formula  space group  method  Im(ε) at 633 nm
rhombohedral Pd$_{8}$La$_{3}$Sb  R3m  ML-r2SCAN meta-GGA  20.1